Estimates, from a fitted model

# ML-estimated Debye temperature [K]; ML-estimated enthalpy of formation [eV/atom]; ML-estimated Young's modulus [GPa]; ML-estimated volume per atom V₀ [Å³]
Al2.15Ir5P1.8Mg0.2 is 300, -0.71, 250, 13.82
La3Zr0.96Ti0.04Sb5 is 233, -1.19, 90, 28.0
KSe2Y is 256, -2.02, 62, 28.6
Ti3Al0.32Ga0.68 (P6_3/mmc, No. 194) is 446, -0.31, 150, 16.60
Pt0.8Ru0.2 is 279, 0.05, 250, 14.77
CoLu2Mn8 is 340, -0.13, 150, 15.03
MnMo4NaO4Zr2 is 412, -1.64, 210, 13.42
Hf0.17SnTi0.83Ni1.01 is 405, -0.60, 170, 17.56
Ga8Lu2Pt (P4/mmm, No. 123) is 272, -0.54, 120, 17.98
Au2BaPt2 is 180, -0.50, 100, 21.0
MoSi (P2_13, No. 198) is 601, -0.42, 340, 14.03
MgSbAs2 is 236, -0.28, 58, 24.9
FePdSn (F-43m, No. 216) is 247, -0.26, 100, 17.30
Ba2BrFeO6 is 342, -1.82, 110, 14.74
Nb0.04Zr0.96 (Im-3m, No. 229) is 218, -0.05, 64, 23.2
Cu4PtYb (F-43m, No. 216) is 272, -0.35, 130, 14.45
Fe9PW3 is 404, -0.10, 280, 12.03
La4Pt4O (Pbam) is 185, -1.57, 78, 22.5
B0.95Ga0.05P is 905, -0.53, 330, 12.20
Al4Na3Ti is 364, -0.13, 52, 22.3
Pb0.25Si0.75 is 297, 0.16, 90, 23.7
Fe0.18Pd0.82Te2 is 214, -0.29, 72, 24.0
Ag2BeSe4Sn (Ama2, No. 40) is 197, -0.41, 47, 24.0
LaRu3 is 201, -0.03, 100, 17.93